VMg₃Te₂N₂ (space group R-3m, rhombohedral)
functional: ML-r²SCAN
magnitude of the spin polarization at the Fermi level: 61.8 %

Sr₅Zn intermetallic (space group P4/mmm, tetragonal)
functional: ML-r²SCAN
remark: probably metallic, and in good metals electrons carry most of the heat
lower limit of lattice thermal conductivity: 0.278 W/(m K)

CuMnSrP₂O₈F₂ (space group P-1, triclinic)
functional: ML-r²SCAN+U
largest sphere-integrated spin magnetic moment: 3.38 μB

Pt₁₀Mn₇Cd₂Mg₁₁O₄₀ (space group R-3m, rhombohedral)
functional: ML-r²SCANh
net magnetization: 0.026 T

MoRuZn (space group I4mm)
functional: ML-r²SCAN
average interband dielectric loss factor ε″ over the 800–2500 nm band: 31.8

C₄H₈AsOPS₂ (space group P-1, triclinic)
functional: ML-r²SCAN+SOC
spin-splitting energy ΔE (CB): 0.0 meV

TiLi₂OS₂ (space group P2₁/c, monoclinic)
functional: ML-r²SCAN
lattice vibrational free energy at 298 K: 22 meV per atom

AuMg15O16 (space group I4/mmm)
functional: ML-r²SCAN
magnetic moment per atom: 0.001 μ_B/atom

Sb₂CCl (space group R-3m, rhombohedral)
functional: ML-r²SCAN
Pugh's ratio B/G: 2.49

Cu₁₁Se₉ (copper selenide) (space group R3m, rhombohedral)
functional: ML-r²SCAN
magnetic moment per atom: 0.000 μ_B/atom

Re₂Ta₂NdSi₂B₄ (space group P4/mbm, tetragonal)
functional: ML-r²SCAN
average interband dielectric loss factor ε″ over the 800–2500 nm band: 28.0

Y₂Ta₄Co₃C₃ (yttrium tantalum cobalt carbide) (space group C2/c, monoclinic)
functional: ML-r²SCAN
spin polarization ratio at the Fermi level: -1 %

KCdAuAs₂ (potassium cadmium gold arsenide) (space group P2/c, monoclinic)
functional: ML-r²SCAN
r2SCAN gap without SOC: 0.52 eV

HfSr₂Au₃ intermetallic (space group P4/mmm, tetragonal)
functional: ML-r²SCAN
average interband dielectric loss factor ε″ over the 800–2500 nm band: 26.6

Sr₃Ga₂O₆ (strontium gallium oxide) (space group I4/mmm, tetragonal)
functional: ML-r²SCAN
lattice vibrational free energy at 1000 K: -265 meV per atom

Pt₂Ge₅ (platinum germanide) (space group R-3m, rhombohedral)
functional: ML-r²SCAN
ε2^inter(1.5 eV): 31.7

CuNiFe₄Se₈ (copper nickel iron selenide) (space group F-43m, cubic)
functional: ML-r²SCAN
ε2^inter(1.5 eV): 17.1

Li₃TaS₄ (lithium tantalum sulfide) (space group P-43m, cubic), sulfur interstitial, in the growth that favours it most
functional: ML-r²SCAN+rVV10 with HSE06 band edges
remark: further charges may be stable
defect formation energy ΔHD,q (q = +2, EF = EV): 0.54 eV

Ta₃Fe₂In intermetallic (space group Ibam, orthorhombic)
functional: ML-r²SCAN
smallest principal plasma frequency: 1.76 eV

ZrLa₁₂Ge₂Se₁₁ (space group C2/m, monoclinic)
functional: ML-r²SCAN
bulk modulus (K): 68 GPa

Pt₃Au₂In₄ intermetallic (space group C2/m, monoclinic)
functional: ML-r²SCAN
formation energy with SOC: -0.39 eV/atom

Ag₃InPu₂Se₆ (silver indium plutonium selenide) (space group C2/m, monoclinic)
functional: ML-r²SCAN
energy of the next same-spin conduction band above the lowest conduction band: 0.03 eV

TlNbF₆ (thallium niobium fluoride) (space group R-3m, rhombohedral)
functional: ML-r²SCAN shifted to the HSE06 gap
reciprocal dispersive power: 38.6

Mg₂Cu₄AlGe₃ (magnesium copper aluminum germanide) (space group P-4m2, tetragonal)
functional: ML-r²SCAN
E: 92 GPa